Estimates from a network trained on simulations for possibly hypothetical materials (not first-principles results):

Calculations on barium indium nitride (Ba3In2N4) (space group C2/c) with ML-HSEsol yield an estimated band gap of 2.0 eV.
With ML-HSE06, we obtain for Ca2GeTe4 (space group Pnma) an estimated band gap of 1.6 eV.
With ML-HSE06, we obtain for NbF5 (niobium pentafluoride) (space group P2/c) an estimated band gap of 7.1 eV.
With ML-HSE06, we obtain for Nb6Se2Br7F7 (space group P3m1) an estimated band gap of 1.7 eV.